amorphous Al73Ti18Si9 oxide / ML-r2SCAN+rVV10 (remark: a learned potential made the glass) / density 3.25 g/cm³